According to ML-r2SCAN+rVV10 on a learned potential's paths, cadmium vacancy migration in ordered Hg0.5Cd0.5S (space group P-4m2) (ion charge: 2, path: the easiest) has a migration energy barrier of 0.87 eV.
At the ML-r2SCAN on a learned potential's paths level, zinc vacancy migration in Zr3Zn3Ga (space group Fd-3m) (path: the easiest) shows a migration energy barrier of 0.71 eV.
According to ML-HSE06 on a learned potential's paths, Rb migration by the vacancy mechanism in Rb2Bi2(TeO3)3F2 (space group Cm) (charge: 1, path: the easiest) has a migration energy barrier of 0.90 eV.
At the ML-r2SCAN on a learned potential's paths level, oxygen vacancy migration in low-temperature tetragonal La2NiO4 (ion charge: -2, path: the easiest) shows a migration energy barrier of 0.53 eV.
According to ML-r2SCAN on a learned potential's paths, scandium vacancy migration in ScVSi2O8 (space group C2/c) (ion charge: 3, path: the easiest) has a migration energy barrier of 2.31 eV.
At the ML-r2SCAN on a learned potential's paths level, beryllium diffusing interstitially in Cd3BeS4 (space group I-42m) (ion charge: 2, path: the easiest) shows a migration energy barrier of 1.29 eV.
According to ML-r2SCAN on a learned potential's paths, aluminum diffusing interstitially in ordered In0.25Al0.75P (space group P-43m) (ion charge: 3, path: the easiest) has a migration energy barrier of 1.66 eV.
At the ML-HSE06 on a learned potential's paths level, strontium diffusing interstitially in SrGe4O9 (space group P-6c2) (ion charge: 2, path: the easiest) shows a migration energy barrier of 1.99 eV.